# Neural-network predictions for real and hypothetical materials (not calculations)

Within ML-r2SCAN, Si-La-Al-O glass (cation ratio Si:La:Al = 49:34:17) (remark: a learned potential made the glass) is found to have a ΔE_form of -3.26 eV atom⁻¹. Tungsten incorporated on the antimony sublattice (WSb) in Na₂PuSbTe₄ in P2/m, No. 10 was studied in ML-HSE06 (remark: further charges may be stable), where its (+1/0) charge transition level above the VBM equals 0.39 eV. BaRuTe₄ in P2₁/m, No. 11 was studied in ML-r2SCAN, where its compression modulus equals 35.5 GPa. Within ML-r²SCAN+U, F₃Nb₂O₂ in P1̄, No. 2 is found to have an estimated bandgap of 0.50 eV. Within ML-r2SCAN, C₆H₁₄ClNO in P2₁, No. 4 is found to have an α_V/3 at room temperature of 26.3 ppm/K. a-InLaO₃ on Si₃Ge was studied in ML-r²SCAN with hybrid band edges (remark: a learned potential made the glass; this method failed a lab check), where its electron barrier height equals 0.34 eV. Within ML-r²SCAN+rVV10, LaSb₄ScY₂ in P2/m, No. 10 is found to have a ħω_p of 1.91 eV. Within ML-r²SCAN+rVV10, amorphous In79Hf21 oxynitride with 85% N (remark: a learned potential made the glass) is found to have a per-atom formation energy of -0.87 eV atom⁻¹. Within ML-r2SCAN, MgO₃Pb₂ in Pnma, No. 62 is found to have a conduction-band effective mass of 0.45 m₀. Within ML-r2SCAN, CInTa₃Zn₂ in Fd3̄m, No. 227 is found to have a bulk resistivity at room temperature of 110 micro-ohm cm. rubicline (AlO₈RbSi₃) was studied in ML-r2SCAN (remark: without LO-TO splitting), where its highest optical phonon frequency at Γ equals 1194 cm^-1. Within ML-r²SCAN+rVV10 with HSE06 band edges, monolayer BiOBr on RuO2(110) (remark: this method failed a lab check) is found to have a Φ_Bn of 0.31 eV. Within ML-r2SCAN, RuSb₄ in P3, No. 143 is found to have a static relative permittivity of 30.1. A dilute Ga solute in Cr in Im-3m was studied in ML-r2SCAN, where its heat of solution with respect to the pure elemental solute equals -0.15 eV. bilayer ScCl2 was studied in ML-r²SCAN+rVV10 (remark: this method failed a lab check), where its work of adhesion equals 0.191 J m⁻². AlO₄Y in C2/m, No. 12 was studied in ML-r2SCAN, where its compression modulus equals 166 GPa. Within ML-r2SCAN, C1b MnRhSb is found to have an estimated bandgap of 0.00 eV. Within ML-r2SCAN, Be deposited on a-HfSiO₄, interfacial oxygen 2 nm⁻² (remark: a learned potential made the glass; this method failed a lab check) is found to have an eWF of 3.96 eV. Within ML-HSE06, InSeTe₂ in P2₁/c, No. 14 is found to have a high-frequency dielectric constant of 11.0. Within ML-r²SCAN+rVV10, averaged at 300 K, C₁₅H₁₆N₂O in Cc, No. 9 is found to have a direction-averaged hole mass of 10.1 m₀. Within ML-PBEsol, BeCd₃O₄Ti₈ in P6₃/mmc, No. 194 is found to have a bulk resistivity at room temperature of 77 micro-ohm cm. AsCaO₁₆Sc₉Y in C2, No. 5 (temperature: 300) was studied in ML-r2SCAN, where its average lattice thermal conductivity κ_L at room temperature without isotope scattering (Boltzmann transport equation, r2SCAN) equals 4.7 W/m·K. ClCsK₈(001) surface in I4/mmm, No. 139 was studied in ML-r²SCAN+rVV10, where its work function equals 2.16 eV. Ag₂Ca₃Sn₃(041) surface in Cmcm, No. 63 was studied in ML-r²SCAN+rVV10, where its surface energy σ equals 0.81 J m⁻².